At the ML-HSE06 level, RbK2Cu3As2 [R-3m] shows an estimated E_gap of 1.87 eV.